# Machine-learning estimates (not calculations)

Task: estimate the ML model of a dielectric-dependent hybrid + spin-orbit coupling result for the interface of β-AlxIn1−xGaO3 (x = 0.75) with β-(AlxGa1−x)2O3 (x = 0.625), coherently strained to (001)-oriented β-Al0.5In0.5GaO3 (remark: this method failed a lab check).
Answer: CBO (second layer relative to the first layer) 0.56 eV

Q: What does ML-HSE06 + spin-orbit coupling give for the interface of In0.5Al0.125Ga0.375As with Hg0.6875Mg0.3125S0.375Se0.625, coherently strained to (001)-oriented InP (remark: this method failed a lab check)?
A: The VBO (first layer relative to the second layer) is 0.55 eV.

Task: estimate the ML-r²SCAN with HSE06 band edges result for the Sm_{Sr} defect in monoclinic Sr3W2O9 (C2/c, No. 15) (remark: further charges may be stable; 4f levels left out).
Answer: (0/+) level relative to the valence band maximum 3.74 eV

Q: What does ML-r²SCAN+rVV10 give for a film of P3121 GaPO4(0001) on Fm-3m CrGe(100) (remark: this method failed a lab check)?
A: The W_sep is 1.53 J/m2.